{"formula": "BaTeS3", "sg": "Pnma", "case": "F_S defect", "xc": "ML-r²SCAN+rVV10 with HSE06 band edges", "remark": "further charges may be stable", "donor level (0/1+) above Ev [eV]": 1.29}